amorphous W71Hf23Ge6 oxide by ML-r2SCAN+rVV10 (remark: a learned potential made the glass) => Young's modulus 44.7 GPa
a-Hf$_{0.87}$Si$_{0.13}$O$_{0.938}$N$_{0.708}$ by ML-r2SCAN+rVV10 (remark: a learned potential made the glass) => Young's modulus 161 GPa
amorphous Ge39Sb9Si52 by ML-r2SCAN+rVV10 (remark: a learned potential made the glass) => Young's modulus 89 GPa
amorphous Al61Zr20Y19 oxide by ML-r2SCAN+rVV10 (remark: a learned potential made the glass) => Young's modulus 137 GPa
a-P$_{0.61}$Al$_{0.33}$Si$_{0.06}$O$_{1.983}$N$_{0.104}$ by ML-r2SCAN+rVV10 (remark: a learned potential made the glass) => Young's modulus 67 GPa
amorphous As44Sb22Ti12Te22 by ML-r2SCAN+rVV10 (remark: a learned potential made the glass) => Young's modulus 32.7 GPa
a-Zr15.6Si15.3Y5.5O50.9N12.7 by ML-r2SCAN+rVV10 (remark: a learned potential made the glass) => Young's modulus 118 GPa
amorphous Ge53Pt47 by ML-DFT-r2SCAN (remark: a learned potential made the glass; the modulus is about 15% above a fully relaxed glass's) => Young's modulus 80 GPa
amorphous Ga50Ta31Mo19 oxynitride with 40% N by ML-r2SCAN+rVV10 (remark: a learned potential made the glass) => Young's modulus 116 GPa
a-Sb$_{54}$P$_{5}$Se$_{25}$Te$_{16}$ by ML-r2SCAN+rVV10 (remark: a learned potential made the glass) => Young's modulus 24.3 GPa
amorphous 29.9Nb$_{2}$O$_{5}$-44.2ZrO$_{2}$-26HfO$_{2}$ (mol%) by ML-r2SCAN+rVV10 (remark: a learned potential made the glass) => Young's modulus 106 GPa
amorphous 42.1Ta$_{2}$O$_{5}$-49.6HfO$_{2}$-8.3La$_{2}$O$_{3}$ (mol%) by ML-r2SCAN+rVV10 (remark: a learned potential made the glass) => Young's modulus 105 GPa